Surrogate-model predictions

{"formula": "Cd(0001)/molybdenum disilicide-structured MoSi2(101) interface", "xc": "ML-estimated r2SCAN+rVV10", "remark": "this method has passed no lab check, and failed one on pairs that react", "work of separation [J/m²]": 1.5}
{"formula": "MAX-phase Zr2InN(10-10) on tetragonal CuGaS2(101)", "xc": "ML-estimated r2SCAN+rVV10", "remark": "this method failed a lab check: work of separation", "work of separation [J/m²]": 1.34}
{"formula": "Fm-3m ScS(100) on Pnma GdScO3(100)", "xc": "ML-estimated r2SCAN+rVV10", "remark": "this method failed a lab check: work of separation", "work of separation [J/m²]": 1.24}
{"formula": "tetragonal NbAs(101) on tetragonal MoSi2(001)", "xc": "ML-estimated r2SCAN+rVV10", "work of separation [J/m²]": 2.8}
{"formula": "tetragonal TiAl(101) on hexagonal Na3P(10-10)", "xc": "ML-estimated r2SCAN+rVV10", "remark": "this method failed a lab check: work of separation", "work of separation [J/m²]": 1.13}
{"formula": "F-43m ScNiBi(110) on I-43m Li3NbO4(110)", "xc": "ML-estimated r2SCAN+rVV10", "work of separation [J/m²]": 0.81}
{"formula": "pyrochlore Bi2Ru2O7(111) on hexagonal CuS(0001)", "xc": "ML-estimated r2SCAN+rVV10", "work of separation [J/m²]": 1.42}
{"formula": "I4/m Ti5Se4(110) on Fm-3m Pd(111)", "xc": "ML-estimated r2SCAN+rVV10", "work of separation [J/m²]": 2.44}
{"formula": "pyrite-type PdAs2(100) on NaCl-type TbAs(100)", "xc": "ML-estimated r2SCAN+rVV10", "work of separation [J/m²]": 1.31}
{"formula": "triclinic Mg2V2O7(001) on tetragonal MgF2(100)", "xc": "ML-estimated r2SCAN+rVV10", "work of separation [J/m²]": 0.82}
{"formula": "cubic V3Si(100) on D019 Ti3Al(10-10)", "xc": "ML-estimated r2SCAN+rVV10", "work of separation [J/m²]": 4.62}
{"formula": "tetragonal Zr3Te(100) on cubic MgSe(100)", "xc": "ML-estimated r2SCAN+rVV10", "remark": "this method failed a lab check: work of separation", "work of separation [J/m²]": 1.29}
{"formula": "cubic Fe(110) on hexagonal TiB2(10-12)", "xc": "ML-estimated r2SCAN+rVV10", "work of separation [J/m²]": 4.04}
{"formula": "Pm-3m SmRh(111) on Fm-3m TbTe(100)", "xc": "ML-estimated r2SCAN+rVV10", "work of separation [J/m²]": 1.66}
{"formula": "rutile-type IrO2(100) on body-centered cubic Mo(111)", "xc": "ML-estimated r2SCAN+rVV10", "work of separation [J/m²]": 4.15}
{"formula": "P63/mmc Mo2GaC(0001) on P63mc AlN(10-10)", "xc": "ML-estimated r2SCAN+rVV10", "remark": "this method failed a lab check: work of separation", "work of separation [J/m²]": 2.84}
{"formula": "tetragonal Ta5Si3(211) on rhombohedral BiI3(0001)", "xc": "ML-estimated r2SCAN+rVV10", "remark": "this method failed a lab check: work of separation", "work of separation [J/m²]": 0.84}
{"formula": "Zn(0001)/C49-structured HfSi2(111) interface", "xc": "ML-estimated r2SCAN+rVV10", "remark": "this method has passed no lab check, and failed one on pairs that react", "work of separation [J/m²]": 1.55}
{"formula": "I4/mmm VNi3(112) on P-3m1 SrMg2Bi2(10-11)", "xc": "ML-estimated r2SCAN+rVV10", "remark": "this method failed a lab check: work of separation", "work of separation [J/m²]": 1.88}
{"formula": "cubic RuAl(100) on hexagonal TiSe(10-10)", "xc": "ML-estimated r2SCAN+rVV10", "work of separation [J/m²]": 4.09}
{"formula": "tetragonal Sr2Nb5O9(001) on rhombohedral MoB2(10-11)", "xc": "ML-estimated r2SCAN+rVV10", "work of separation [J/m²]": 2.23}
{"formula": "P-6m2 WC(11-20) on Cm AlGa3N4(010) [wurtzite (11-20)]", "xc": "ML-estimated r2SCAN+rVV10", "remark": "this method failed a lab check: work of separation", "work of separation [J/m²]": 2.91}
{"formula": "Cmc21 Si2N2O(110) on Pmc21 AlGaN2(100) [wurtzite (11-20)]", "xc": "ML-estimated r2SCAN+rVV10", "work of separation [J/m²]": 3.29}
{"formula": "F-43m TaRuSb(100) on I-43m Li3NbO4(100)", "xc": "ML-estimated r2SCAN+rVV10", "work of separation [J/m²]": 0.87}
{"formula": "hexagonal Pt2Si3(10-10) on face-centered cubic Ag(100)", "xc": "ML-estimated r2SCAN+rVV10", "work of separation [J/m²]": 1.96}
{"formula": "hexagonal SrPd5(10-10) on orthorhombic Ru4Si3(010)", "xc": "ML-estimated r2SCAN+rVV10", "work of separation [J/m²]": 3.75}
{"formula": "P63/mmc Pt2B(0001) on P-3m1 Ho2O2Se(0001)", "xc": "ML-estimated r2SCAN+rVV10", "remark": "this method failed a lab check: work of separation", "work of separation [J/m²]": 1.22}
{"formula": "pyrochlore Bi2Ru2O7(111) on InSe(0001) (P63/mmc)", "xc": "ML-estimated r2SCAN+rVV10", "remark": "this method failed a lab check: work of separation", "work of separation [J/m²]": 0.42}
{"formula": "Fm-3m Au(100) on Pmmn Cu3Sn(001)", "xc": "ML-estimated r2SCAN+rVV10", "work of separation [J/m²]": 2.15}
{"formula": "cubic V3Sb(111) on β-Mg2Si(111)", "xc": "ML-estimated r2SCAN+rVV10", "remark": "this method failed a lab check: work of separation", "work of separation [J/m²]": 2.05}
{"formula": "cubic FeSi(110) on monoclinic BaBiO3(111)", "xc": "ML-estimated r2SCAN+rVV10", "work of separation [J/m²]": 2.83}
{"formula": "full-Heusler Co2MnAl(100) on pyrite-type PdAs2(100)", "xc": "ML-estimated r2SCAN+rVV10", "work of separation [J/m²]": 2.83}